Estimated by a model fitted to DFT

[surrogate HSE06] alpha-Al2O3 (R-3c), Ca in place of one Al atom paired with a K_i interstitial (remark: shallow levels aren't counted): transition level above valence band (+1/0) = 0.78 eV
[surrogate HSE06] zinc-blende GaAs, substitutional Ba on the Ga sublattice paired with interstitial H (remark: shallow levels aren't counted): thermodynamic charge transition level (+1/0) from the valence band = 0.05 eV
[ML-HSE06] h-BN, Ca_B-Ti_B pair (remark: shallow levels aren't counted): E(+1/0) − E_VBM = 1.43 eV
[ML-HSE06] monoclinic ZrO2, F on O's site next to Li on Zr's site (remark: shallow levels aren't counted): thermodynamic +2/+1 level above the valence band = 0.44 eV
[ML-HSE06] hexagonal La2O3, one Mg atom in place of a host La atom in the first coordination shell of Hf at a site normally held by La (remark: shallow levels aren't counted): transition level above valence band (0/-2) = 4.96 eV
[ML-estimated HSE06] diamond cubic Si (Fd-3m), C_i-Ni_i complex (remark: shallow levels aren't counted): transition level for 0/-1 relative to the VBM = 0.98 eV
[ML-HSE06] zinc-blende ZnS (F-43m), P_Zn-Sr_Zn complex (remark: shallow levels aren't counted): (+1/-1) level measured from the valence band maximum = 2.3 eV
[ML-HSE06] HfZrO4 (Pc), Mn interstitial paired with As on the O sublattice at nearest-neighbour distance, an ordered alloy (remark: shallow levels aren't counted): transition level above valence band (-2/-3) = 5.45 eV
[surrogate HSE06] monoclinic Ga2O3, first-neighbour pair formed by one O atom in an interstitial position and the N_O substitutional defect (remark: shallow levels aren't counted): thermodynamic +2/+1 level above the valence band = 1.83 eV
[ML-HSE06] 4H-SiC, one P atom in place of a host Si atom immediately neighbouring a vacancy on the C sublattice (remark: shallow levels aren't counted): transition level for +1/0 relative to the VBM = 1.88 eV
[ML-predicted HSE06] o-HfO2 (Pca21), nearest-neighbor pair of Nb on the Hf site and Mo replacing a Hf atom (remark: shallow levels aren't counted): -4/-5 charge-state transition energy above the VBM = 5.66 eV
[surrogate HSE06] alpha-CaF2, interstitial Ca beside C substituting for F (remark: shallow levels aren't counted): +7/+5 level relative to the VBM = 2.97 eV
[estimated HSE06] wurtzite BeO, C substituting for O next to the C-on-O substitution (remark: shallow levels aren't counted): -2/-4 level relative to the VBM = 6.31 eV
[ML-predicted HSE06] diamond, complex of a Sn atom occupying a C site and an extra, interstitial Fe atom (remark: shallow levels aren't counted): position of the +1/0 level above the VBM = 3.58 eV
[surrogate HSE06] wurtzite GaN, nearest-neighbor pair of a Sc atom occupying a Ga site and a Ca atom occupying a Ga site (remark: shallow levels aren't counted): ε(+1/0) − E_V = 0.07 eV
[estimated HSE06] zinc-blende InP (F-43m), Ga on P's site next to interstitial F (remark: shallow levels aren't counted): energy of the 0/-1 transition above the valence band top = 0.84 eV